Na$_{3}$BeAlPd$_{2}$O$_{8}$ in P2$_{1}$2$_{1}$2, No. 18
functional: ML-r²SCAN
hydrostatic charge coefficient d$_{h}$ (absolute value): 0.00 pC/N